Estimates, from a fitted model

# ML-estimated band-gap energy [eV]; ML-estimated enthalpy of formation [eV/atom]; ML-estimated Debye temperature [K]
SrAg2GeSe4 | 1.38 -0.77 176
BaCuO2 | 1.38 -1.87 326
SnSrAg2S4 | 1.59 -0.86 196
Ir3Mn3Sr6C2O20 | 1.07 -2.22 350
AlTb4PS9 | 2.45 -1.83 299
C0.8B0.2 | 2.82 0.12 1422
Zn0.68Cd0.32Se | 2.27 -0.81 236
NaYbAs2O7 | 3.65 -2.23 383
B0.01TePb0.99 | 0.33 -0.35 166
Ca0.1SeSn0.9 | 0.81 -0.57 203
NaO4Re0.99Ru0.01 | 3.75 -1.82 243
ZnAl2Se2.2Te1.8 | 2.82 -0.85 247
CeB8Cl0.55F0.45O20 (P21/c) | 3.38 -2.11 384
Sn2Cu4Al2Te8S | 0.92 -0.37 220
La0.97Sc0.03BrO | 5.37 -3.36 259
Fe0.98Te0.8Se0.2 | 0.51 -0.18 195
Sr3Ta2ZnO9 | 4.47 -3.14 364
Zn0.98Hg0.02Te | 2.09 -0.58 222
RbFeGeSe3 | 1.34 -0.73 170
Ga0.92Al0.08P (F-43m) | 2.29 -0.54 442
In2GePbSe6 | 1.64 -0.51 173
Ba2Sb2S3O2 | 2.40 -1.72 214
CuAl3SiSe7 | 2.59 -0.87 263
Mn2Mo4Te8 | 0.21 -0.36 164